Estimated by a model fitted to DFT

When tetragonal ZnGeAs2(100) with a cubic Co3O4(100) overlayer is calculated with estimated r2SCAN+rVV10, the ideal work of separation is 2.36 J/m^2.
When orthorhombic CaZrO3(100) with an orthorhombic ZrGeTe4(010) overlayer is calculated with estimated r2SCAN+rVV10, the ideal work of separation is 0.42 J/m^2.
When rhombohedral BaGeF6(10-10) with a tetragonal TeO2(110) overlayer is calculated with estimated r2SCAN+rVV10, the ideal work of separation is 0.41 J/m^2.
We ran estimated r2SCAN+rVV10 on cubic PbTiO3(110) with a tetragonal VNi3(101) overlayer (remark: this method failed a lab check: work of separation) and found that its ideal work of separation is 2.99 J/m^2.